Values estimated by a neural network for possibly hypothetical materials (not first-principles results):

Within ML-r2SCAN+rVV10, B9Cl4H14 (space group P-1, triclinic) is found to have an effective mass (holes) of 8.6 m₀.
Within ML-r2SCAN+rVV10, a neutral v_{Se} center in Na3NbSe5 (sodium niobium selenide) (space group P-43m, cubic) (at the Se-rich extreme) is found to have a formation energy of 0.78 eV.
CaTi3Ga8 (space group R3m) was studied in ML-DFT-r2SCAN, where its Drude plasma frequency equals 2.30 eV.
the Ca2CoO9Se3 (010) surface (space group P-1, triclinic) (from the bulk band edges) was studied in ML-r2SCAN+U, where its ionization energy equals 6.38 eV.
Within ML-DFT-r2SCAN, Bi3ScCr2O12 (bismuth scandium chromium oxide) (space group P21, monoclinic) is found to have an enthalpy of formation of -1.92 eV per atom.
Hf2Ta2O5 (space group C2/m) was studied in ML-DFT-r2SCAN, where its predicted bandgap equals 0.00 eV.
a-Ca49La41Mg10 (at.%) was studied in ML-DFT-r2SCAN (remark: a learned potential made the glass; the modulus is about 15% above a fully relaxed glass's), where its Young's modulus equals 21.3 GPa.
Within ML-DFT-r2SCAN, a neutral v_{O} center in As2O12STh2 (space group C2/c, monoclinic) (at the O-rich extreme) is found to have a formation energy of 2.23 eV.
Within ML-r2SCAN+rVV10 with HSE06 band edges, a Rb_{Ta} center in RbCaTaS4 (rubidium calcium tantalum sulfide) (space group P21/m, monoclinic) (in the growth regime where the defect forms most readily) (remark: further charges may be stable) is found to have a formation energy for EF in the middle of the band gap of 2.99 eV.
BaC4Mn4O16Ti (space group R32, rhombohedral) was studied in ML-r2SCAN+U, where its electron effective mass equals 7.2 m₀.
TbHg (100) [Pm-3m] on a Bi2Al4O9 (010) [Pbam] substrate was studied in ML-r2SCAN+rVV10 with HSE06 band edges (remark: this method failed a lab check; 4f levels left out), where its n-type Schottky barrier height equals 0.41 eV.
Within ML-r2SCAN+U, a neutral v_{W} center in Y2WO6 (yttrium tungsten oxide) (space group P42/mnm, tetragonal) (at the W-rich extreme) is found to have a formation energy of 15.83 eV.